| formula | symmetry | case | theory | remark | result |
|---|---|---|---|---|---|
| BeZr5C6 (beryllium zirconium carbide) | C2/m | - | ML-r2SCAN+rVV10, from the Fermi surface | - | mean plasma frequency 4.3 eV |
| ErNbN2 (erbium niobium nitride) | P-6m2 | (0001) slab | ML-r2SCAN | - | surface energy 2.8 J/m2 |
| Nb2Cu17Ag15Au6 intermetallic | P63/mmc | - | ML-r2SCAN | - | estimated band gap 0.0 eV |
| amorphous Si51Co39O10 at 2.577 g/cm³ | - | - | ML-r2SCAN+rVV10 | a learned potential made the glass | formation energy -0.3 eV/atom |
| silver gallium sulfide | I-42d | Ag and Ga on each other's sites, charge: 0 | ML-r2SCAN | - | energy to exchange two nearby atoms 1.8 eV |
| lead(II) oxide | Pbcm | fluorine on the oxygen site, in the growth that favours it most | ML-r2SCAN+rVV10 with HSE06 band edges | further charges may be stable | formation energy with Fermi level in mid gap -0.3 eV |
| MnSO4·H2O | C2/c | oxygen diffusion via vacancies, ion charge: -2, path: the easiest | ML-r2SCAN on a learned potential's paths | - | migration barrier 0.7 eV |
| La8Pb5Ge (lanthanum lead germanide) | I-4 | (100) slab | ML-r2SCAN | - | work function 3.1 eV |
| film of chromium on 4H-SiC (000-1) | - | - | ML-r2SCAN | - | interface energy 2.4 J/m² |
| Y3Ag4As3 (yttrium silver arsenide) | Pnma | (201) slab | ML-r2SCAN | - | work function 3.8 eV |
| Na3AlS3 (sodium aluminum sulfide) | Immm | - | ML-r2SCAN | - | electronic permittivity 3.4 |
| CrMgBO4 | Pnma | - | ML-r2SCAN and HSE06 | - | static dielectric constant 8 |